Surrogate-model predictions (not calculations)

crystal & functional & remark & effective workfunction Φ$_{eff}$ [eV] \\
\hline
a-HfSiO$_4$ covered by crystalline TiRu & ML-r²SCAN & a learned potential made the glass; this method failed a lab check & 4.2 \\
a-HfO$_2$ covered by Hf$_3$Co, interfacial oxygen 2 nm⁻² & ML-r²SCAN & a learned potential made the glass; this method failed a lab check & 3.5 \\
a-SiO$_2$ covered by crystalline Mo$_3$WC$_4$ & ML-r²SCAN & a learned potential made the glass; this method failed a lab check & 4.3 \\
Ir3Sn on amorphous ZrO2 & ML-r²SCAN & a learned potential made the glass; this method failed a lab check & 4.6 \\
a-SiO$_2$ covered by AgOs & ML-r²SCAN & a learned potential made the glass; this method failed a lab check & 3.9 \\
a-ZrO$_2$ covered by Zr$_3$Sn & ML-r²SCAN & a learned potential made the glass; this method failed a lab check & 3.7 \\
a-ZrO$_2$ covered by Y$_3$Ru & ML-r²SCAN & a learned potential made the glass; this method failed a lab check & 3.6 \\
a-ZrO$_2$ covered by largely disordered Y$_3$Rh, interfacial oxygen 2 nm⁻² & ML-r²SCAN & a learned potential made the glass; this method failed a lab check & 3.5 \\
a-Al$_2$O$_3$ covered by PtNb & ML-r²SCAN & a learned potential made the glass; this method failed a lab check & 4.3 \\
crystalline Ta3NbC4 on amorphous HfSiO4 with 4.5 O/nm² between them & ML-r²SCAN & a learned potential made the glass; this method failed a lab check & 4.4 \\
a-ZrO$_2$ covered by crystalline Au$_3$Lu & ML-r²SCAN & a learned potential made the glass; this method failed a lab check & 4.0 \\
a-Al$_2$O$_3$ covered by HfTa & ML-r²SCAN & a learned potential made the glass; this method failed a lab check & 3.7 \\
crystalline HfNbN2 on amorphous ZrO2 & ML-r²SCAN & a learned potential made the glass; this method failed a lab check & 3.8 \\
Ti3Pb on amorphous HfO2 & ML-r²SCAN & a learned potential made the glass; this method failed a lab check & 3.6 \\
Ni3Pt on amorphous SiO2 & ML-r²SCAN & a learned potential made the glass; this method failed a lab check & 4.5 \\
crystalline Hf on amorphous HfSiO4 & ML-r²SCAN & a learned potential made the glass; this method failed a lab check & 3.9 \\
crystalline Ta3AlC4 on amorphous SiO2 & ML-r²SCAN & a learned potential made the glass; this method failed a lab check & 3.9 \\
PdIr on amorphous ZrO2 & ML-r²SCAN & a learned potential made the glass; this method failed a lab check & 4.7 \\
a-ZrO$_2$ covered by NbHf & ML-r²SCAN & a learned potential made the glass; this method failed a lab check & 3.8 \\
a-ZrO$_2$ covered by Si$_3$Bi & ML-r²SCAN & a learned potential made the glass; this method failed a lab check & 4.0 \\
a-Al$_2$O$_3$ covered by crystalline NbWC$_2$, interfacial oxygen 7 nm⁻² & ML-r²SCAN & a learned potential made the glass; this method failed a lab check & 4.8 \\
NiTc on amorphous ZrO2 & ML-r²SCAN & a learned potential made the glass; this method failed a lab check & 4.3 \\
a-ZrO$_2$ covered by crystalline Pd$_3$AlN$_4$ & ML-r²SCAN & a learned potential made the glass; this method failed a lab check & 4.2 \\
a-Al$_2$O$_3$ covered by Ru$_3$Au & ML-r²SCAN & a learned potential made the glass; this method failed a lab check & 4.7 \\
a-HfO$_2$ covered by crystalline Mo$_3$HfC$_4$, interfacial oxygen 4.5 nm⁻² & ML-r²SCAN & a learned potential made the glass; this method failed a lab check & 4.1 \\
crystalline NbZrN2 on amorphous ZrO2 & ML-r²SCAN & a learned potential made the glass; this method failed a lab check & 3.5 \\
a-HfO$_2$ covered by GaTa, interfacial oxygen 2 nm⁻² & ML-r²SCAN & a learned potential made the glass; this method failed a lab check & 4.2 \\
a-SiO$_2$ covered by crystalline Hf & ML-r²SCAN & a learned potential made the glass; this method failed a lab check & 3.7 \\
a-SiO$_2$ covered by Mo$_3$Pb & ML-r²SCAN & a learned potential made the glass; this method failed a lab check & 4.2 \\
a-SiO$_2$ covered by Re$_3$Hf & ML-r²SCAN & a learned potential made the glass; this method failed a lab check & 3.9 \\
a-Al$_2$O$_3$ covered by crystalline IrY & ML-r²SCAN & a learned potential made the glass; this method failed a lab check & 3.5 \\
crystalline RuSc on amorphous Al2O3 & ML-r²SCAN & a learned potential made the glass; this method failed a lab check & 3.7 \\